At the ML-r2SCAN+rVV10 level, Cu(C₂SO₄F₃)₂·4H₂O (P1̄, no. 2) shows a hole effective mass of 18.1 mₑ. At the ML-r2SCAN meta-GGA level, MgB16N16 (P3m1) shows a hole effective mass of 1.36 mₑ. At the ML-r2SCAN+U level, LiNi₂AgF₆ (P1̄, no. 2) shows a hole effective mass of 8.3 mₑ. According to ML-r2SCAN+rVV10, double perovskite Ba₂InTaO₆ has a hole effective mass of 2.00 mₑ. At the ML-r2SCAN+rVV10 level, WH8C14O6 (C2/m) shows a hole effective mass of 7.6 mₑ. At the ML-r2SCAN+rVV10 level, CaLa₂SnO₆ (P2₁/c, no. 14) shows a hole effective mass of 2.88 mₑ. At the ML-r2SCAN+U level, Ba₂PdMnO₆ (P2₁/c, no. 14) shows a hole effective mass of 5.8 mₑ. At the ML-r2SCAN+U level, KMnF3 (Pnma) shows a hole effective mass of 15.7 mₑ. At the ML-r2SCAN meta-GGA level, Ba₂BiScSn₂O₉ (Cmmm, no. 65) shows a hole effective mass of 1.83 mₑ. At the ML-HSE06 with spin-orbit coupling where it matters, averaged at 300 K, over all directions level, CdBaSe₂ (Pna2₁, no. 33) shows an average hole effective mass (HSE06) of 1.25 mₑ. At the ML-r2SCAN meta-GGA level, TlPrS₂O₈ (Pbcn, no. 60) shows a hole effective mass of 5.6 mₑ. According to ML-r2SCAN+rVV10, KLiYCl₅ (C2/c, no. 15) has a hole effective mass of 5.3 mₑ. At the ML-r2SCAN meta-GGA level, NaAgCO₃ (Ibca, no. 73) shows a hole effective mass of 2.77 mₑ. According to ML-r2SCAN+rVV10, Cs₂CeCu₂Se₄ (C2/m, no. 12) has a hole effective mass of 1.39 mₑ. According to ML-r2SCAN+rVV10, C₃AsN₃F₈ (C2/c, no. 15) has a hole effective mass of 14.5 mₑ. According to ML-r2SCAN+rVV10, C₁₈H₁₀Cr₂O₆ (P2₁/c, no. 14) has a hole effective mass of 21.2 mₑ. At the ML-r2SCAN meta-GGA level, K₃InF₆ (R3̄c, no. 167) shows a hole effective mass of 22.4 mₑ. At the ML-r2SCAN+rVV10 level, Mg(HSO₄)₂·H₂O (P2₁/c, no. 14) shows a hole effective mass of 11.0 mₑ. According to ML-r2SCAN meta-GGA, BaZnF4 (I41/a) has a hole effective mass of 9.6 mₑ. According to ML-r2SCAN meta-GGA, Sr2GaSbTe5 (Cmc21) has a hole effective mass of 0.50 mₑ. At the ML-r2SCAN meta-GGA level, Ga7Ta3O18 (C2/m) shows a hole effective mass of 6.4 mₑ. According to ML-r2SCAN+rVV10, C₉H₁₃ClB₂O₂ (P1̄, no. 2) has a hole effective mass of 8.3 mₑ. According to ML-r2SCAN+rVV10, NbS₂Cl₂ (C2/m, no. 12) has a hole effective mass of 3.02 mₑ. According to ML-r2SCAN meta-GGA, CdNbSi₂O₇ (P1, no. 1) has a hole effective mass of 13.4 mₑ.